Estimates for ideal, clean interfaces

We ran surrogate r²SCAN+rVV10 on Nb₃Se₄(10-10) [P6₃/m]/Co(100) [Fm-3m] and found that its work of separation is 1.72 J/m².
We ran surrogate r²SCAN+rVV10 on TiAl(001) [P4/mmm]/VB(010) [Cmcm] and found that its work of separation is 5.53 J/m².